cubic CdSe(110) on orthorhombic Rb2S3(100)
functional: ML-r²SCAN+rVV10
remark: this method failed a lab check
ideal work of separation: 0.53 J m-2

Co1 F4 Sn1 (P-1), (010)-oriented surface
functional: ML-r²SCAN+U
ionization energy: 5.86 eV

Au3Zr on amorphous SiO2
functional: ML-DFT-r2SCAN
remark: a learned potential made the glass; this method failed a lab check
effective work function: 4.29 eV

Co1 O9 Ru2 Sr3 (P-3m1)
functional: ML-DFT-HSE06
predicted band-gap energy: 1.80 eV

C2 Gd1 Na1 O6 (C2/c)
functional: ML-DFT-HSE06
predicted band-gap energy: 6.41 eV

amorphous SiO2/HfO2 with an oxide layer of 50% Ta and 50% Y, at 3.6×10¹⁴ cations/cm²
functional: ML-DFT-r2SCAN
remark: a learned potential made the glass; this method failed a lab check; the HfO2 is largely crystalline
ΔVt: -0.194 V

Ni1 Se6 Sn1 Y2 (Pnma), pair of Ni_Y and Y_Ni antisite defects, charge: 0
functional: ML-DFT-r2SCAN
formation energy of a pair of neighbouring anti-site defects: 1.65 eV

BaCaSi (Pnma), Ce on Ca's site
functional: ML-r²SCAN with HSE06 band edges
remark: further charges may be stable
E(1+/0) - E_VBM: 0.47 eV

F-43m NbRuSb(110) on Cmcm Ta3N5(110)
functional: ML-r²SCAN+rVV10 with HSE06 band edges
valence band offset (NbRuSb relative to Ta3N5): 1.46 eV

Ge3 O8 Si1 (P-42_1m), (101)-oriented surface
functional: ML-DFT-r2SCAN
surface energy per unit area: 1.28 J m-2

Ge5 Na3 Nb1 O14 (P321), (10-10)-oriented surface
functional: ML-DFT-r2SCAN
surface energy per unit area: 1.00 J m-2

Ge3 Se2 Te1 (P3m1), F atom occupying a Te lattice site
functional: ML-r²SCAN+rVV10 with HSE06 band edges
remark: further charges may be stable
E(0/1-) - E_VBM: 0.37 eV

Ac2 O7 Te2 (I4_1/a)
functional: ML-r²SCAN+U
modulus of rigidity (G): 35.2 GPa

rhombohedral RbSmS2(0001) on a tetragonal Si3Ge(112) [diamond structure (110)] substrate
functional: ML-r²SCAN+rVV10 with HSE06 band edges
remark: 4f levels left out
valence band offset (RbSmS2 relative to Si3Ge): -0.12 eV

Hg4 S6 Si1 (C222), (021)-oriented surface
functional: ML-r²SCAN+rVV10
surface energy per unit area: 0.38 J m-2

Sr3Co2AsO9 (C2)
functional: ML-DFT-HSE06
predicted band-gap energy: 1.21 eV